crystalline NbBi on top of amorphous Al2O3 by ML-r2SCAN (remark: a learned potential made the glass; this method failed a lab check) → metal gate effective work function 4.3 eV